1. monoclinic Ba4MgP8 in No. 12, germanium-for-phosphorus substitution: ML-HSE06 hybrid DFT (remark: further charges may be stable) transition level below conduction band (+1/0) 1.4 eV
2. cation-ordered rock-salt Li3NbO4, palladium-for-niobium substitution: ML-r2SCAN with HSE06 band edges (remark: further charges may be stable) transition level below conduction band (+1/0) 4.2 eV
3. monoclinic Bi2O11Ti4 in No. 15, chlorine-for-oxygen substitution: ML-HSE06 hybrid DFT (remark: further charges may be stable) transition level below conduction band (+1/0) 0.1 eV
4. Mg2Cd2Hg5Se9 in P2, F on Se's site: ML-r2SCAN+rVV10 with HSE06 band edges (remark: further charges may be stable) transition level below conduction band (+1/0) 0.0 eV
5. AgZn3GaS5 in P1, Pd on Zn's site: ML-DD-RSH-CAM (remark: further charges may be stable) transition level below conduction band (+1/0) 2.8 eV
6. trigonal AgAl2Cl8Cs in No. 147, tellurium-for-chlorine substitution: ML-r2SCAN+rVV10 with HSE06 band edges (remark: further charges may be stable) transition level below conduction band (+1/0) 4.1 eV
7. tetragonal AlCu2GaS4 in No. 121, arsenic-for-sulfur substitution: ML-HSE06 hybrid DFT (remark: further charges may be stable) transition level below conduction band (+1/0) 2.1 eV
8. monoclinic La2O3 in No. 12, oxygen self-interstitial: ML-DD-RSH-CAM (remark: further charges may be stable) transition level below conduction band (+1/0) 5.0 eV
9. monoclinic O7Sc2Si2 in No. 12, iodine-for-oxygen substitution: ML-r2SCAN with HSE06 band edges (remark: further charges may be stable) transition level below conduction band (+1/0) 1.2 eV
10. tetragonal BaBi2O4 in No. 135, praseodymium-for-barium substitution: ML-HSE06 hybrid DFT (remark: further charges may be stable; 4f levels left out) transition level below conduction band (+1/0) 0.2 eV
11. monoclinic Cu2In2S3Se in No. 5, hydrogen interstitial defect: ML-HSE06 hybrid DFT (remark: further charges may be stable) transition level below conduction band (+1/0) 0.0 eV
12. tetragonal AgIn2PSe2 in No. 119, strontium-for-silver substitution: ML-r2SCAN+rVV10 with HSE06 band edges (remark: further charges may be stable) transition level below conduction band (+1/0) 0.0 eV
13. CdMoTeO6 in P-421m, interstitial H: ML-r2SCAN+rVV10 with HSE06 band edges (remark: further charges may be stable) transition level below conduction band (+1/0) 1.3 eV
14. monoclinic Ag2CdSSe3Si in No. 8, nickel-for-cadmium substitution: ML-HSE06 hybrid DFT (remark: further charges may be stable) transition level below conduction band (+1/0) 1.4 eV
15. ZnO in P63mc, Cl on O's site: ML-r2SCAN with HSE06 band edges (remark: further charges may be stable) transition level below conduction band (+1/0) 0.0 eV
16. monoclinic BN3W in No. 11, tungsten-on-boron antisite: ML-r2SCAN with HSE06 band edges (remark: further charges may be stable) transition level below conduction band (+1/0) 0.3 eV